Surrogate-model predictions

ML-r2SCAN gives O_Ti bound to a nearest-neighbour Ti vacancy in Ti (P63/mmc) (hcp) a migration barrier of 1.31 eV.